1. GdAg2Cu (Pmmn), neutral Ag vacancy, Ag-rich: ML-r2SCAN formation enthalpy 0.9 eV